According to ML-RPBE, the (10-14) surface of ScNdN₂ in R-3m has a RPBE adsorption energy of O of 0.50 eV.
According to an ML model of the study of adsorption in HSE06+D4 (starting from r²SCAN's structures), the (100) surface of CoNi₆Cu in Fm-3m has an OH adsorption energy (HSE06+D4) of -0.58 eV.
At the ML-r²SCAN+rVV10 level, Im-3m Ta (100) deposited on Cm InGa₃N₄ (010) [wurtzite (11-20)] (remark: this method failed a lab check) shows an interfacial work of separation of 3.41 J m⁻².
At the ML-r²SCAN with HSE06 band edges level, Al on Si's site in Fe2Si3 in Pbcn (remark: further charges may be stable) shows an E(0/-) - E_VBM of 0.08 eV.
At the ML-r²SCAN level, the (110) surface of Sb₂Si₂O₇ in P-1 (from the bulk band edges) shows a VBM depth below vacuum of 6.84 eV.
At the ML-r²SCAN level, Ca₂AgZnF₈ in P-1 shows an enthalpy of formation of -3.06 eV atom⁻¹.
According to ML-r²SCAN, SrPdSn in I4₁md has a shear modulus G of 18.5 GPa.
At the ML-r²SCAN+U level, Li₅Fe₃O₈ in C2 shows an average electron effective mass of 4.9 m_e.
According to an ML model of the study of a defect (r²SCAN, against HSE06's band edges, with one trapped carrier's self-interaction removed), Co on Fe's site in Sr5Fe6O14 in P21/c (remark: further charges may be stable) has an E_f(defect) at E_F = (E_V + E_C)/2 for the most favorable chemical potentials of 0.61 eV.
At the ML-r²SCAN level, CaPdFe in Pnma (remark: without LO-TO splitting) shows a highest-frequency Γ mode without LO–TO splitting of 252 cm⁻¹.
At the ML model of the study of a defect (r²SCAN+rVV10, against HSE06's band edges, with one trapped carrier's self-interaction removed) level, a H interstitial defect in Ti(CO₃)₂ in Pa-3 (remark: further charges may be stable) shows an E_f(defect) at E_F = (E_V + E_C)/2 for the most favorable chemical potentials of -0.44 eV.
According to ML-r²SCAN, indium dissolved at low concentration in Ru in P6₃/mmc has a solution enthalpy referenced to the pure solute element of 1.22 eV.